Machine-learning estimates for possibly hypothetical materials (not first-principles results)

C2OsRe4 (P6_3/mmc, #194) by ML-DFT-r2SCAN -> magnetisation 0.010 T